| Formula | Space group | Case | Functional | Remark | Result |
|---|---|---|---|---|---|
| NiAl₂ | Fddd, orthorhombic | vacancy-mediated Al self-diffusion, path: the easiest | ML-r2SCAN on a learned potential's paths | - | diffusion barrier 0.48 eV |
| CoAl3 | Pm-3m | (221) surface | ML-r²SCAN | - | electron work function 4.32 eV |
| Al2SiC | P63/mmc | (10-10) surface | ML-RPBE | - | RPBE adsorption energy of O -1.38 eV |
| In₄RuSeS₂ | P2/m, monoclinic | - | ML-HSE | - | predicted electronic band gap 0.00 eV |
| Au(110) contact to ML PdSe₂ | - | - | ML-r2SCAN+rVV10 | - | Wad (unrelaxed) 1.00 J/m2 |
| amorphous Hf86Ba14 oxide | - | - | ML-r²SCAN | a learned potential made the glass | zero-frequency dielectric constant 17.6 |
| SmNiIn | P6̄2m, hexagonal | - | ML-r²SCAN | 4f levels left out | predicted electronic band gap 0.00 eV |
| amorphous Ni–Al–N (56 at.% Ni, 10 at.% Al and 34 at.% N) | - | - | ML-r²SCAN | a learned potential made the glass | gravimetric density 6.22 g/cm^3 |
| LaScAg₂Po₂S₂ | Cc, monoclinic | - | ML-r2SCAN+rVV10 | - | formation energy -1.21 eV atom⁻¹ |
| Na₂MgSiO₄ | Pc, monoclinic | at 300 K | ML-r²SCAN | - | kL (no isotope scattering) 6.6 W/m-K |
| Na4Sr4(AsO3)3(RhO3) | R3 | - | ML-r²SCAN | - | r2SCAN high-frequency relative permittivity 3.37 |
| Y₆WO₁₂(101̄1) covered by SrMg₂Sb₂(101̄1) | - | - | ML-r2SCAN+rVV10 with HSE06 band edges | - | valence band offset Ev(film) − Ev(substrate) 3.76 eV |
| Bi4FeS7 | C2/m | neutral S vacancy, S-rich | ML-r2SCAN+rVV10 | - | formation energy E_f 1.71 eV |
| amorphous Mo81W19 oxide | - | - | ML-r2SCAN+rVV10 | a learned potential made the glass | Young's modulus 38.9 GPa |
| Mg₀.₈₁₂₅Hg₀.₁₈₇₅S/Ga₀.₅Al₀.₅P heterostructure on GaAs(001) | - | - | ML-HSE06 + SOC | this method failed a lab check | conduction band offset Ec(second layer) − Ec(first layer) 0.11 eV |
| SrZn₂V₂O₈ | I4₁/acd, tetragonal | - | ML-r²SCAN | - | static relative permittivity 13.1 |